Estimates, from a fitted model

For each compound: ML-estimated forbidden gap [electron-volts]; ML-estimated Debye temperature Θ_D [kelvins]; ML-estimated melting point [K]; ML-estimated formation enthalpy [eV per atom]; ML-estimated highest phonon frequency [cm⁻¹]
Sr$_2$Mg(GaO$_3$)$_2$ | 4.9 433 1807 -2.8 743
CdAsSe3 | 1.8 182 836 -0.31 284
Li$_2$CeTeO$_6$ (R3, no. 146) | 3.0 460 1410 -2.3 753
CuS$_6$ | 1.9 205 442 -0.06 524
ZnIrPtO$_4$ | 0.78 330 1482 -1.0 701
K$_4$TaAlO$_6$ | 4.6 335 1498 -2.7 851
KScTe$_2$S$_6$ | 1.8 202 862 -0.80 403
Mo$_{0.7}$W$_{0.3}$S$_{0.28}$Se$_{1.72}$ | 1.6 254 1440 -0.76 407